Estimated by a model fitted to DFT

C on Ga's site next to interstitial Co in β-Ga2O3 was studied in estimated HSE06, where its energy lowering upon pairing, C_Ga(+2) + Co_i(+2) → C_Ga–Co_i(+4) equals -0.15 eV.
Within estimated HSE06, Cl substituting for Si as a nearest neighbour of one Ni atom in an interstitial position in diamond cubic Si (Fd-3m) is found to have a binding energy evaluated at the valence band's top of 0.09 eV.
Within estimated HSE06, Sn substituting for Si directly beside a single Sn atom replacing Si in α-quartz SiO2 is found to have a fixed-charge binding energy (q = -1) of 0.13 eV.
Within surrogate HSE06, W substituting for Al paired with the Al vacancy in sapphire (Al2O3) is found to have a defect-pair binding energy for W_Al(-1) + v_Al(-3) → W_Al–v_Al(-4) of -0.87 eV.
A complex of an As_N substitution and an extra, interstitial K atom in Si2N2O (Cmc21) was studied in ML-predicted HSE06, where its energy lowering upon pairing, As_N(0) + K_i(-1) → As_N–K_i(-1) equals 1.12 eV.
A complex of the Mg-on-Hf substitution and the Ag_Hf substitutional defect at nearest-neighbour separation in monoclinic HfO2 was studied in ML-estimated HSE06, where its binding energy at E_F = mid-gap equals -0.99 eV.
The nearest-neighbour configuration of substitutional In on the Zr site and Al occupying one Zr site in monoclinic ZrO2 was studied in estimated HSE06, where its binding energy for Al_Zr(+1) + In_Zr(0) → Al_Zr–In_Zr(+1) equals 1.46 eV.
Within estimated HSE06, one Re atom in place of a host Hf atom adjacent to one Sr atom in place of a host Hf atom in Hf0.5Zr0.5O2 in hafnia's polar orthorhombic form, with Hf and Zr in alternate (001) planes is found to have an energy released by the reaction Re_Hf(+3) + Sr_Hf(-1) → Re_Hf–Sr_Hf(+2) of 0.78 eV.
Within surrogate HSE06, a single S atom replacing C as a nearest neighbour of S on the C sublattice in 4H-SiC (P63mc) is found to have an energy gain upon S_C(0) + S_C(+1) → S_C–S_C(+1) of 0.33 eV.
A complex of antimony substituting for germanium and a lithium atom at an interstitial site in germanium was studied in ML-estimated HSE06, where its binding energy evaluated at the valence band's top equals -0.3 eV.
Within surrogate HSE06, a complex of an extra, interstitial carbon atom and a nitrogen interstitial in diamond is found to have a binding energy when E_F lies at mid-gap of 4.86 eV.
Mg on the Ga sublattice with Ta occupying one Ga site as its nearest neighbour in zinc-blende GaAs (F-43m) was studied in ML-HSE06, where its binding energy with pair and constituents neutral equals 1.29 eV.
The C_O substitutional defect and the Sr-on-Zn substitution on neighbouring sites in zincite (ZnO) was studied in surrogate HSE06, where its binding energy (positive if they attract) (C_O(+1) + Sr_Zn(0) → C_O–Sr_Zn(+1)) equals 0.6 eV.
Within ML-estimated HSE06, the Ta_Hf-V_O pair in hafnon, HfSiO4 is found to have a complex binding energy for total charge -2 of 1.39 eV.
Within estimated HSE06, a lanthanum atom occupying a zinc site paired with a tungsten atom occupying an indium site in InGaZnO4 (P2/m) (an ordered alloy) is found to have a binding energy with the Fermi level at the valence band's top of -0.65 eV.
A Co_i interstitial beside P substituting for In in bixbyite In2O3 (Ia-3) was studied in ML-HSE06, where its association energy for P_In(+1) + Co_i(+1) → P_In–Co_i(+2) equals 0.63 eV.
The W_Al substitutional defect and the Cr interstitial on neighbouring sites in w-AlN was studied in ML-predicted HSE06, where its binding energy (positive if they attract) (W_Al(+3) + Cr_i(+2) → W_Al–Cr_i(+5)) equals -2.45 eV.
The Cl_N-H_i complex in wurtzite GaN (P63mc) was studied in ML-estimated HSE06, where its binding energy of the +3 complex equals -0.79 eV.
The C_O-V_Sn complex in tetragonal rutile SnO2 was studied in ML-HSE06, where its association energy for C_O(+4) + v_Sn(-1) → C_O–v_Sn(+3) equals 7.57 eV.
Within ML-estimated HSE06, a complex of P substituting for Al and a Fe atom at an interstitial site in zinc-blende AlAs is found to have a binding energy of the +1 complex of 0.5 eV.
A single Se atom replacing O and K at a site normally held by La on neighbouring sites in rhombohedral LaAlO3 (R-3c) was studied in ML-predicted HSE06, where its binding energy (positive if they attract) (between neutral defects) equals 2.63 eV.
Substitutional P on the O sublattice beside F on the O site in bixbyite Sc2O3 was studied in estimated HSE06, where its neutral binding energy equals 3.23 eV.
The Fe_W-V_W complex in bulk 2H-WSe2 was studied in ML-estimated HSE06, where its neutral binding energy equals 0.44 eV.
F at a P site paired with a Na interstitial in zinc-blende InP (F-43m) was studied in ML-predicted HSE06, where its binding energy at E_F = the conduction band's bottom equals 0.54 eV.